YFeAl [Imma], (Al_Fe + Fe_Al) defect complex, charge: 0
functional: ML-r2SCAN
site-exchange energy for two neighboring atoms: 0.20 eV

AlGa$_4$Sb$_5$ [R3m], (Ga_Al + Al_Ga) defect complex, charge: 0
functional: ML-r²SCAN+rVV10
site-exchange energy for two neighboring atoms: -0.10 eV

Nb3V2Si3Ge3C5 [P63/mcm], C and V on each other's sites, charge: 0
functional: ML-r2SCAN
site-exchange energy for two neighboring atoms: 5.70 eV

CuInS$_2$ (copper indium disulfide) [I$\bar{4}$2d], (Cu_In + In_Cu) defect complex, charge: 0
functional: ML-r2SCAN
site-exchange energy for two neighboring atoms: 0.97 eV

Sc$_3$CuIn$_2$ [P4/mmm], (Sc_Cu + Cu_Sc) defect complex, charge: 0
functional: ML-r2SCAN
site-exchange energy for two neighboring atoms: 1.63 eV

C9H14O6 [P21], H and C on each other's sites, charge: 0
functional: ML-r2SCAN
site-exchange energy for two neighboring atoms: 0.54 eV

Sr$_2$Nb$_2$O$_7$ (strontium pyroniobate) [P2$_1$], (Sr_Nb + Nb_Sr) defect complex, charge: 0
functional: ML-r2SCAN
site-exchange energy for two neighboring atoms: 3.39 eV

Ca$_4$MgIr [F$\bar{4}$3m], (Ir_Mg + Mg_Ir) defect complex, charge: 0
functional: ML-r2SCAN
site-exchange energy for two neighboring atoms: 1.26 eV

MnSnI$_8$O$_{24}$ [P3m1], (Sn_O + O_Sn) defect complex, charge: 0
functional: ML-r2SCAN
site-exchange energy for two neighboring atoms: 6.30 eV

Ti3Bi8S3O24 [Pcca], Bi and S on each other's sites, charge: 0
functional: ML-r2SCAN
site-exchange energy for two neighboring atoms: 2.64 eV

Cr3Ge [Pm-3n], Cr and Ge on each other's sites, charge: 0
functional: ML-r2SCAN
site-exchange energy for two neighboring atoms: 2.11 eV

Y$_6$WO$_{12}$ [R$\bar{3}$], (W_Y + Y_W) defect complex, charge: 0
functional: ML-r2SCAN
site-exchange energy for two neighboring atoms: 2.18 eV

Si4Au2N [I41/amd], Au and Si on each other's sites, charge: 0
functional: ML-r2SCAN
site-exchange energy for two neighboring atoms: 1.15 eV

ZnH$_2$ (zinc dihydride) [C2/c], (Zn_H + H_Zn) defect complex, charge: 0
functional: ML-r2SCAN
site-exchange energy for two neighboring atoms: 2.19 eV

MgBi$_5$Sb [P4/mmm], (Mg_Bi + Bi_Mg) defect complex, charge: 0
functional: ML-r2SCAN
site-exchange energy for two neighboring atoms: 0.59 eV

Y$_8$SiFe$_3$Se$_3$ [R$\bar{3}$m], (Si_Fe + Fe_Si) defect complex, charge: 0
functional: ML-r²SCAN+rVV10
site-exchange energy for two neighboring atoms: 0.92 eV